Machine-learning estimates for real and hypothetical materials.

Al₂Ni₉Ti [P4/mmm]; ML-DFT-r2SCAN; rms Fermi velocity ⟨v_F²⟩^(1/2) 2.5 ×10⁵ m/s
In6Ru2Ge [C2/m]; ML-DFT-r2SCAN; solar absorptance of an opaque sample 43 %
Cu₂CsICl₂ [P2₁/m]; ML-r2SCAN+rVV10; vibrational free energy at 600 K -239 meV/atom
Mo₂Y [P6₃/mmc]; ML-DFT-r2SCAN; real permittivity ε′ at 633 nm -5
Ta4NiAl [P4/mcc]; ML-DFT-r2SCAN; maximum Drude plasma frequency 3.0 eV
Au₂MgS₄ [I4₁/a]; ML-DFT-HSE06; refractive index n 2.9
TaTi₂Y [P4/mmm]; ML-DFT-r2SCAN; luminous transmittance T_lum for a 10 nm thin film 25 %
C12H12B2 [P-1]; ML-DFT-r2SCAN; bandgap (r2SCAN, SOC not included) 3.3 eV
a-GeTiSnOx (Ge:Ti:Sn = 40:39:21); ML-r2SCAN with HSE06's shift (remark: a learned potential made the glass; this method failed a lab check); RI at 633 nm 1.99
amorphous P48Ca41H11 at 2.975 g/cm³; ML-r2SCAN with HSE06's shift (remark: a learned potential made the glass; this method failed a lab check); RI at 633 nm 2.8
PbSrSe₆S₂ [P1̄]; ML-DFT-r2SCAN; Pugh's ratio B/G 2.0
ZnBPS [R3m], temp. 300 K; ML-DFT-r2SCAN; τ_median of heat-conducting phonons 56 ps